Properties predicted by machine learning:

Within ML-HSE06 + spin-orbit coupling, the junction between GaP₀.₆₈₇₅As₀.₃₁₂₅ and GaP₀.₉₃₇₅As₀.₀₆₂₅ (substrate: GaAs(110)) (remark: this method failed a lab check) is found to have a band offset CBM(second layer) − CBM(first layer) of -0.05 eV.